Estimates for ideal, clean interfaces

crystal & theory & work of separation per unit area [J/m2] \\
\hline
hexagonal WC(10-10) with a monoclinic CoGe(001) overlayer & ML-r2SCAN+rVV10 & 3.79 \\